Estimates for ideal, clean interfaces

- R-3c Cr2O3(01-12) on Ima2 Ca2Ga2O5(010): ML-estimated r²SCAN+rVV10 ideal work of separation (W_sep) 1.8 J/m^2
- orthorhombic Fe3Al2Si4(010)/tetragonal SrMoO4(101) interface: ML-estimated r²SCAN+rVV10 (remark: this method failed a lab check: work of separation) ideal work of separation (W_sep) 1.08 J/m^2
- cubic Ir2P(100)/tetragonal ZnSiAs2(100) interface: ML-estimated r²SCAN+rVV10 (remark: this method failed a lab check: work of separation) ideal work of separation (W_sep) 3.35 J/m^2
- hexagonal FeSn(20-21)/hexagonal Zn(0001) interface: ML-estimated r²SCAN+rVV10 ideal work of separation (W_sep) 1.5 J/m^2
- hexagonal Ti3Al(0001)/hexagonal NbSi2(0001) interface: ML-estimated r²SCAN+rVV10 ideal work of separation (W_sep) 4.73 J/m^2
- orthorhombic NiSb2(110)/orthorhombic PtGe(001) interface: ML-estimated r²SCAN+rVV10 ideal work of separation (W_sep) 1.86 J/m^2
- Pmmn CuTe(001) on Cmc21 Ag2GeS3(010): ML-estimated r²SCAN+rVV10 (remark: this method failed a lab check: work of separation) ideal work of separation (W_sep) 0.33 J/m^2
- cubic VRh3(110)/cubic ZrCoBi(110) interface: ML-estimated r²SCAN+rVV10 (remark: this method failed a lab check: work of separation) ideal work of separation (W_sep) 3.32 J/m^2
- hexagonal BaAgP(0001)/trigonal TiS2(0001) interface: ML-estimated r²SCAN+rVV10 ideal work of separation (W_sep) 0.93 J/m^2
- I4/mmm In(101) on I4/mmm Ba2ZrO4(001): ML-estimated r²SCAN+rVV10 (remark: this method failed a lab check: work of separation) ideal work of separation (W_sep) 0.73 J/m^2
- cubic Cu(100)/cubic BP(110) interface: ML-estimated r²SCAN+rVV10 (remark: this method failed a lab check: work of separation) ideal work of separation (W_sep) 2.38 J/m^2
- rhombohedral GeSb2Te4(0001)/trigonal MgCl2(0001) interface: ML-estimated r²SCAN+rVV10 ideal work of separation (W_sep) 0.19 J/m^2
- La-ended La2SiO5(010) (X1 oxyorthosilicate structure) covered by AgMg(110): ML-estimated r²SCAN+rVV10 (remark: this method failed a lab check: a work of adhesion's change between two substrates) separation work 0.89 J/m^2
- Bi2O3(−101) (bismite structure) covered by Ta(110): ML-estimated r²SCAN+rVV10 (remark: this method failed a lab check: a work of adhesion's change between two substrates) separation work 2.68 J/m^2
- orthorhombic Cu3Sn(001)/rhombohedral UO2F2(0001) interface: ML-estimated r²SCAN+rVV10 (remark: this method failed a lab check: work of separation) ideal work of separation (W_sep) 0.35 J/m^2
- cubic Be2C(111)/trigonal MgBe2N2(0001) interface: ML-estimated r²SCAN+rVV10 ideal work of separation (W_sep) 3.3 J/m^2
- tetragonal VNi3(112)/monoclinic HfO2(10-1) interface: ML-estimated r²SCAN+rVV10 (remark: this method failed a lab check: work of separation) ideal work of separation (W_sep) 2.09 J/m^2
- hexagonal AuSn(0001)/orthorhombic La3TaO7(110) interface: ML-estimated r²SCAN+rVV10 (remark: this method failed a lab check: work of separation) ideal work of separation (W_sep) 0.99 J/m^2
- hexagonal Sc5Ge3(10-11)/rhombohedral RbSmS2(10-14) interface: ML-estimated r²SCAN+rVV10 (remark: this method failed a lab check: work of separation) ideal work of separation (W_sep) 1.34 J/m^2
- P21/m V2O5(001) on P21/c SrBiO3(011): ML-estimated r²SCAN+rVV10 ideal work of separation (W_sep) 0.72 J/m^2
- Pa-3 RuS2(100) on F-43m ZnSe(100): ML-estimated r²SCAN+rVV10 ideal work of separation (W_sep) 1.09 J/m^2
- Fm-3m Ni(111) on I-42d AgInS2(110): ML-estimated r²SCAN+rVV10 (remark: this method failed a lab check: work of separation) ideal work of separation (W_sep) 1.87 J/m^2
- cubic Li2O(111)/cubic GeTe(111) interface: ML-estimated r²SCAN+rVV10 ideal work of separation (W_sep) 0.31 J/m^2
- Pm-3m TmTl(110) on F-43m SiC(110): ML-estimated r²SCAN+rVV10 (remark: this method failed a lab check: work of separation) ideal work of separation (W_sep) 2.74 J/m^2
- hexagonal Hf5Si3(10-10)/rhombohedral B6As(10-11) interface: ML-estimated r²SCAN+rVV10 (remark: this method failed a lab check: work of separation) ideal work of separation (W_sep) 4.39 J/m^2
- Fm-3m Ni(110) on R-3m BaTiF6(10-10): ML-estimated r²SCAN+rVV10 (remark: this method failed a lab check: work of separation) ideal work of separation (W_sep) 0.59 J/m^2
- P-6m2 ZrTe(11-20) on P-1 CaGe2O5(100): ML-estimated r²SCAN+rVV10 (remark: this method failed a lab check: work of separation) ideal work of separation (W_sep) 1.24 J/m^2
- tetragonal MoO2(101)/tetragonal W5Si3(101) interface: ML-estimated r²SCAN+rVV10 ideal work of separation (W_sep) 3.27 J/m^2
- Fm-3m Au(111) on Fm-3m YH2(111): ML-estimated r²SCAN+rVV10 ideal work of separation (W_sep) 2.08 J/m^2
- Sr(111) on SrVO3(110) (cubic perovskite structure): ML-estimated r²SCAN+rVV10 (remark: this method has passed no lab check, and failed one on pairs that react) separation work 1.51 J/m^2
- Fm-3m CoSi2(110) on P-3m1 Ti2O(01-11): ML-estimated r²SCAN+rVV10 ideal work of separation (W_sep) 3.46 J/m^2
- hexagonal LaCu2(10-10)/hexagonal NdGa2(10-12) interface: ML-estimated r²SCAN+rVV10 ideal work of separation (W_sep) 2.58 J/m^2